Machine-learning estimates, not calculations

## hexagonal Hf3Al3C5(0001)/hexagonal YB2(10-11) interface
ML-r²SCAN+rVV10 results
interfacial work of separation: 2.39 J/m²

## La(001)/Ta2B(101) interface
ML-r²SCAN+rVV10 results
remark: this method has passed no lab check, and failed one on pairs that react
interfacial work of separation: 3.13 J/m²